# Values estimated by a neural network for possibly hypothetical materials

Within ML-r2SCAN, Ba$_{3}$Y$_{3}$TaSi$_{2}$O$_{14}$ (space group P321) is found to have a static dielectric constant of 15.